Estimates for ideal, clean interfaces

Within ML-r2SCAN+rVV10, the Ni$_{2}$Si(001) [Pnma]/Mg$_{2}$PN$_{3}$(100) [Cmc2$_{1}$] interface (remark: this method failed a lab check: work of separation) is found to have a W$_{sep}$ of 1.9 J m-2. Within ML-r2SCAN+rVV10, the Ba$_{2}$Nb$_{5}$O$_{9}$(001) [P4/mmm]/Cr(100) [Im$\bar{3}$m] interface is found to have a W$_{sep}$ of 3 J m-2. Within ML-r2SCAN+rVV10, the AuSn$_{4}$(001) [Ccce]/YI$_{3}$(0001) [R$\bar{3}$] interface (remark: this method failed a lab check: work of separation) is found to have a W$_{sep}$ of 0.2 J m-2. Within ML-r2SCAN+rVV10, the Ar(110) [Fm$\bar{3}$m]/InNbO$_{4}$(110) [P2/c] interface is found to have a W$_{sep}$ of 0.2 J m-2.